Machine-learning estimates, not calculations

ML-estimated r²SCAN+rVV10 predicts that a hexagonal MoS₂(0001)/tetragonal Sr₂ZnN₂(110) junction has a separation work of 0.5 J/m².
ML-estimated r²SCAN+rVV10 predicts that a rhombohedral GeSb₂Te₄(0001)/cubic ZnS(110) junction has a separation work of 0.27 J/m².
ML-estimated r²SCAN+rVV10 predicts that the MoB(110)–Zr(0001) interface (remark: this method has passed no lab check, and failed one on pairs that react) has an ideal work of separation (W_sep) of 4.38 J/m².
ML-estimated r²SCAN+rVV10 predicts that the Si-terminated CoSi(111)–Ca(001) interface (remark: this method has passed no lab check, and failed one on pairs that react) has an ideal work of separation (W_sep) of 2.67 J/m².
ML-estimated r²SCAN+rVV10 predicts that a rhombohedral HgIn(011̄2)/tetragonal RuO₂(100) junction has a separation work of 1.41 J/m².
ML-estimated r²SCAN+rVV10 predicts that a tetragonal ZnF₂(100)/cubic Rb₃AuO(110) junction has a separation work of 0.62 J/m².
ML-estimated r²SCAN+rVV10 gives a trigonal La₂O₂S(0001)/rhombohedral TlBiS₂(0001) junction a separation work of 0.29 J/m².
ML-estimated r²SCAN+rVV10 gives the W-terminated WC(0001)–Ga(010) interface (remark: this method has passed no lab check, and failed one on pairs that react) an ideal work of separation (W_sep) of 3.57 J/m².
ML-estimated r²SCAN+rVV10 predicts that Pnma LaAsTe(001) on R-3m RbTbSe2(10-11) has a separation work of 0.75 J/m².
ML-estimated r²SCAN+rVV10 predicts that an orthorhombic HfGe₂(010)/hexagonal YbSi₂(101̄1) junction has a separation work of 1.99 J/m².
ML-estimated r²SCAN+rVV10 predicts that a cubic HfMo₂(111)/hexagonal Ti(101̄1) junction has a separation work of 5.64 J/m².
ML-estimated r²SCAN+rVV10 predicts that a cubic TbHg(111)/cubic Si(100) junction (remark: this method failed a lab check: work of separation) has a separation work of 2.74 J/m².
ML-estimated r²SCAN+rVV10 predicts that a hexagonal CdBr₂(0001)/cubic LiH(100) junction has a separation work of 0.23 J/m².
ML-estimated r²SCAN+rVV10 gives a hexagonal NbN(101̄1)/cubic Fe(110) junction a separation work of 3.95 J/m².
ML-estimated r²SCAN+rVV10 gives a monoclinic Pt₆Si₅(001)/cubic Na(110) junction a separation work of 1.76 J/m².
ML-estimated r²SCAN+rVV10 predicts that a hexagonal CaAgP(101̄0)/hexagonal CuI(101̄0) junction has a separation work of 1.25 J/m².
ML-estimated r²SCAN+rVV10 gives Pm-3m NbIr3(110) on R32 Ni3Se2(10-11) a separation work of 2.8 J/m².
ML-estimated r²SCAN+rVV10 predicts that a tetragonal TaNi₂(112)/cubic Sr₃BiN(110) junction (remark: this method failed a lab check: work of separation) has a separation work of 2.88 J/m².
ML-estimated r²SCAN+rVV10 predicts that Pm-3m NbIr3(110) on Pm-3m SrMnO3(110) (remark: this method failed a lab check: work of separation) has a separation work of 3.2 J/m².
ML-estimated r²SCAN+rVV10 predicts that the Ta₂O₅(100)–Cu₃Au(111) interface (remark: this method failed a lab check: a work of adhesion's change between two substrates) has an ideal work of separation (W_sep) of 1.05 J/m².
ML-estimated r²SCAN+rVV10 gives Os(0001) on K-ended KMgF3(001) (cubic perovskite structure) (remark: this method failed a lab check: a work of adhesion's change between two substrates) an ideal work of separation (W_sep) of 0.35 J/m².
ML-estimated r²SCAN+rVV10 predicts that a rhombohedral MgTiO₃(101̄4)/cubic Bi₁₂SiO₂₀(110) junction has a separation work of 1.01 J/m².
ML-estimated r²SCAN+rVV10 gives a rhombohedral Sr₂NI(101̄4)/cubic BaSnO₃(110) junction a separation work of 0.9 J/m².
ML-estimated r²SCAN+rVV10 gives the Al-terminated Nb₂AlC(0001)–Rh(001) interface (remark: this method has passed no lab check, and failed one on pairs that react) an ideal work of separation (W_sep) of 5.77 J/m².